Machine-learning estimates, not calculations

ML-predicted r²SCAN+rVV10 predicts that Fddd TiSi2(001) on Pm-3m HfRu(110) has a W_sep of 3.89 J m⁻².
ML-predicted r²SCAN+rVV10 predicts that the monoclinic NdS₂(100)/PbFCl-type LaSF(101) interface has a W_sep of 1.38 J m⁻².
ML-predicted r²SCAN+rVV10 predicts that the face-centered cubic Au(111)/rhombohedral PtTe(0001) interface has a W_sep of 1.11 J m⁻².
ML-predicted r²SCAN+rVV10 gives R-3c Al2O3(01-12) on Pnma YCrO3(110) a W_sep of 2.18 J m⁻².
ML-predicted r²SCAN+rVV10 gives Pnma LaAsTe(001) on Pnma BiCuS2(001) a W_sep of 0.68 J m⁻².
ML-predicted r²SCAN+rVV10 predicts that Fm-3m InTe(100) on I4/mmm In(101) has a W_sep of 0.69 J m⁻².
ML-predicted r²SCAN+rVV10 gives the monoclinic In₂Ge₂O₇(010)/antifluorite Na₂Te(111) interface a W_sep of 1.25 J m⁻².
ML-predicted r²SCAN+rVV10 predicts that the inverse perovskite Ti₃InN(100)/hexagonal YGa₂(101̄1) interface has a W_sep of 2.42 J m⁻².
ML-predicted r²SCAN+rVV10 predicts that the tetragonal NbTe₄(110)/monoclinic Nb₂O₅(001) interface (remark: this method failed a lab check: work of separation) has a W_sep of 0.28 J m⁻².
ML-predicted r²SCAN+rVV10 predicts that Fm-3m HfC(100) on P213 RhSi(111) has a W_sep of 3.21 J m⁻².
ML-predicted r²SCAN+rVV10 gives the tetragonal TiAl(001)/B3 AlSb(100) interface (remark: this method failed a lab check: work of separation) a W_sep of 3.27 J m⁻².
ML-predicted r²SCAN+rVV10 predicts that the hexagonal MoN(101̄0)/cubic ZrIr₃(100) interface has a W_sep of 4.98 J m⁻².